Ru2As4O13 [C2221] | ML-r2SCAN+U | hole density of states mass 9 m_e